Surrogate-model predictions

According to ML-estimated HSE06, Se substituting for P directly beside In at a site normally held by Ga in zinc-blende GaP has a complex binding energy with E_F at mid-gap of 0.03 eV.
According to ML-predicted HSE06, one Ge atom in place of a host In atom in the first coordination shell of the Ga-on-In substitution in zinc-blende InP has a binding energy (positive if they attract) (Ga_In(0) + Ge_In(+1) → Ga_In–Ge_In(+1)) of -0.03 eV.
At the ML-HSE06 level, Ga on the Si site paired with Pd substituting for Si in diamond cubic Si [Fd-3m] shows a binding energy for Ga_Si(-1) + Pd_Si(0) → Ga_Si–Pd_Si(-1) of 0.38 eV.
At the estimated HSE06 level, In replacing a C atom beside substitutional As on the Si sublattice in 4H-SiC shows a binding energy evaluated at mid-gap of 0.97 eV.
According to estimated HSE06, interstitial Cu next to interstitial H in germanium has a stabilization energy of the pair in Cu_i(+1) + H_i(-1) → Cu_i–H_i(0) of 1 eV.
According to ML-HSE06, Be at an interstitial site and a single F atom replacing O on neighbouring sites in ferroelectric orthorhombic HfO2 has a complex binding energy for total charge +1 of 0.12 eV.
According to ML-estimated HSE06, As occupying one Ge site directly beside a single Al atom replacing Ge in quartz-type GeO2 has a pair binding energy for a Fermi level at mid-gap of 0.97 eV.
At the ML-estimated HSE06 level, Be at an interstitial site with one O atom in an interstitial position as its nearest neighbour in quartz (SiO2) [P3221] shows a binding energy (positive if they attract) (between neutral defects) of 5.71 eV.
According to estimated HSE06, Na substituting for Al next to substitutional Sn on the Al sublattice in wurtzite AlN [P63mc] has a binding energy (positive if they attract) (Na_Al(-2) + Sn_Al(-1) → Na_Al–Sn_Al(-3)) of -0.53 eV.
At the surrogate HSE06 level, Au on C's site next to P on C's site in C [Fd-3m] shows a binding energy (positive if they attract) (Au_C(-1) + P_C(+1) → Au_C–P_C(0)) of 2.28 eV.
At the ML-predicted HSE06 level, an aluminum atom occupying a titanium site next to a P_O substitution in anatase TiO2 [I41/amd] shows a binding energy of the -2 complex of 0.06 eV.
According to ML-predicted HSE06, the nearest-neighbour pair of one Co atom in an interstitial position and substitutional F on the O site in hexagonal La2O3 [P-3m1] has an equilibrium binding energy at mid-gap of -0.04 eV.